| Crystal | Space group | System | Theory | Remark | Result |
|---|---|---|---|---|---|
| CaCsIBr2 | Cmcm | - | ML-r²SCAN + SOC | - | r2SCAN E_g w/ SOC 4.32 eV |
| TaMn3 | P3m1 | - | ML-DFT-r2SCAN | - | Fermi-level density of states 0.64 per eV per atom |
| C5Rb9Br3O2 | P21/m | - | ML-r²SCAN+rVV10 | - | energy separation ΔE to the next valence band 0.002 eV |
| Y3Cu11Si4 (yttrium copper silicide) | P63/mmc | - | ML-DFT-r2SCAN | - | cohesive energy of the solid 4.51 eV/atom |
| ZnBaO2 | Cm | Si on O's site | ML-r²SCAN with HSE06 band edges | further charges may be stable | transition level ε(+/0) measured down from the CBM 1.44 eV |
| Ca-Ir-In compound CaIr2In2 | C2/m | - | ML-DFT-r2SCAN | - | spectral reflectance R(λ) at 650 nm 55.7 % |
| Li4GaAl3O8 | R-3m | - | ML-r²SCAN + SOC | - | spin-orbit-induced spin splitting in the conduction band 0.0 meV |
| orthorhombic silver thiophosphate (100) covered by monoclinic zirconium triselenide (001) | - | - | ML-r²SCAN+rVV10 | - | interface dipole Δ -0.41 eV |
| BiI2 (bismuth iodide) | Cmc21 | - | ML-r²SCAN+U+rVV10 | - | Poisson's ratio 0.288 |
| (10-10) AgY3SiS7 surface | P63 | - | ML-DFT-r2SCAN | - | predicted surface band gap 2.17 eV |
| Sr-Pt-Au compound Sr4PtAu2 | Cm | - | ML-DFT-r2SCAN | - | cohesive energy of the solid 3.55 eV/atom |
| CaMnF4 (calcium manganese fluoride) | C2/c | - | ML-r²SCAN+U | - | vibrational Helmholtz free energy at 600 K -94 meV atom⁻¹ |
| Pa-Cu-Al compound Pa3Cu2Al3 | Cmcm | - | ML-DFT-r2SCAN | - | absolute value of the spin polarization at E_F 1.3 % |
| Ba4Mg3Au2 | C2/m | - | ML-DFT-r2SCAN | - | stiffness matrix element C13 12 GPa |
| Bi2NiBeLa6S14 | Cm | at 300 K | ML-DFT-r2SCAN | - | lattice thermal conductivity 0.95 W/(m·K) |
| Ni-Nb-Co compound Ni5NbCo4 | P4/mmm | - | ML-DFT-r2SCAN | - | spectral reflectance R(λ) at 650 nm 65.7 % |